Output of a DFT surrogate for materials that may not exist (not calculations):

| Compound | Symmetry | Case | Method | Filled surface states above valence top [eV] |
|---|---|---|---|---|
| (100) ZrPtO4 surface | I41md | - | ML-r²SCAN | 0.234 |
| LiTi2N3 | Cmcm | (001) surface | ML-r²SCAN | 0.158 |
| (101) YPO3 surface | Pnma | - | ML-r2SCAN+U | 0.183 |
| Y2SiS5 | P21/c | (010) surface | ML-r²SCAN | 0.278 |
| RbLi3PbO4 | P-1 | (100) surface | ML-r²SCAN | 0.415 |
| ZnPdO2 | P42/mmc | (111) surface | ML-r²SCAN | 0.175 |
| (100) Al2Ca2GeO7 surface | P21 | - | ML-r²SCAN | 0.339 |
| (100) C4H18B10N2 surface | C2/c | - | ML-r²SCAN | 0.172 |
| Cs4Mg3H10 | Cmce | (001) surface | ML-r²SCAN | 0.158 |
| (001) NiSeO3 surface | Pbca | - | ML-r²SCAN | 0.221 |
| (01-11) Pa2BaO6 surface | P-3m1 | - | ML-r²SCAN | 0.237 |
| (310) SiO2 surface | P42/mnm | - | ML-r²SCAN | 0.384 |
| Pb2In2S5 | C2/m | (001) surface | ML-r2SCAN+rVV10 | 0.158 |
| (001) HfCaO3 surface | P-1 | - | ML-r²SCAN | 0.319 |
| (001) SrBaCs2I6 surface | P21/c | - | ML-r²SCAN | 0.263 |
| Y3Cr6CoO24 | R-3c | (12-32) surface | ML-r²SCAN | 0.381 |
| (10-3) ThB2O5 surface | P21/c | - | ML-r²SCAN | 0.346 |
| (001) CrCaP2O7 surface | P-1 | - | ML-r2SCAN+U | 0.256 |
| (100) C9H18Cl2N6OS surface | P-1 | - | ML-r²SCAN | 0.164 |
| (001) SrBi2P4O14 surface | P-1 | - | ML-r2SCAN+U | 0.259 |
| (1-11) ordered Ti0.5Zr0.5O2 surface | P-1 | - | ML-r²SCAN | 0.234 |
| Ti2ZnNiO6 | P-42m | (102) surface | ML-r²SCAN | 0.266 |
| Ca2PdO3 | Immm | (110) surface | ML-r²SCAN | 0.190 |
| (102) Sr2Sc2B4S11 surface | P-1 | - | ML-r²SCAN | 0.395 |